ML-r²SCAN+rVV10 predicts that Tl2Pb2Se3 [I-4] has a shear modulus of 12 GPa.
ML-DFT-r2SCAN gives Ba3Ca4TeO9 [Imma] a shear modulus of 49 GPa.